Machine-learning estimates, not calculations

Compound & Functional & Remark & Work of separation [J/m²] \\
\hline
Fm-3m PtIn2(110) on Pm-3m TiRu(110) & estimated r2SCAN+rVV10 & - & 3.75 \\
film of B20 PdGa(100) on wurtz-stannite AgCd$_2$GaS$_4$(100) & estimated r2SCAN+rVV10 & this method failed a lab check: work of separation & 1.25 \\